Read every value below as a machine-learned estimate of what the stated method would give, not as a calculation or measurement. Some random noise has been added.

Estimated r²SCAN bulk-to-interface segregation energy for an interface between PdGe (MnP type) and Si(100) containing a single germanium atom replacing Si (remark: an idealized interface): 0.17 eV.
For germanium on the Si sublattice at the LaIr5/Si(111) interface (remark: an idealized interface), the segregation energy (dopant energy at the best interface site minus that inside the semiconductor) at the estimated r²SCAN level of theory is -0.3 eV.
For interstitial platinum at the boundary between Ge(110) and a film of NiSi (remark: an idealized interface), we find the estimated r²SCAN minimum segregation energy (interface minus semiconductor interior, at the most favourable site) to be -1.81 eV.
Note that the estimated r²SCAN interface segregation energy (referenced to the dopant inside the semiconductor, negative if the best interface site attracts it) for one sodium atom in an interstitial position at the SiGe(100) face beneath a layer of Hf2Si (remark: an idealized interface) is -1.35 eV.
Within the estimated r²SCAN approximation, the interfacial dopant segregation energy for an extra zinc atom between lattice sites at the interface of Si(100) with an overlayer of Co (remark: an idealized interface) takes the value about -2.2 eV.
Checked the estimated r²SCAN energy of segregation (dopant at the optimal interface site minus dopant in the semiconductor) for boron at a site normally held by Ge at the boundary between Ge(110) and a film of PdH (remark: an idealized interface) and got about -0.49 eV.
Density functional theory with estimated r²SCAN puts the solute segregation energy (energy with the dopant at its preferred interface site less that with it in the semiconductor) for a single zinc atom replacing Si at the interface of Ti3Rh5 on Si(110) (remark: an idealized interface) at -1.9 eV.
System: indium on the Si sublattice located at the Si(110)/Hf2Cu boundary (remark: an idealized interface); functional: estimated r²SCAN; interfacial dopant segregation energy: about -1.5 eV.
Density functional theory with estimated r²SCAN puts the dopant segregation energy for one niobium atom in an interstitial position at the Pd/Si(100) interface (remark: an idealized interface) at -2.3 eV.
The estimated r²SCAN prediction for the best-site segregation energy of ScPd3 on Ge(111) with the carbon-on-Ge substitution at the interface (remark: an idealized interface) is -0.6 eV.
For the bulk-to-interface transfer energy (dopant energy at the best interface site minus that in the semiconductor) for the Y0.9Hf0.1O1.55/SiGe3(001) heterointerface hosting an extra hafnium atom between lattice sites (remark: an idealized interface; a learned potential made the glass), the estimated r²SCAN value is -4.3 eV.
Estimated r²SCAN | one silver atom in an interstitial position at the plane of contact between Ti (hcp) and Si(110) (remark: an idealized interface) | segregation energy (energy change on moving the dopant from inside the semiconductor to its most stable interface site) | -2.4 eV
With estimated r²SCAN, the minimum segregation energy (interface minus semiconductor interior, at the most favourable site) for oxygen at an interstitial site in the interfacial region of CuAl/Si(110) (remark: an idealized interface) is -1.3 eV.
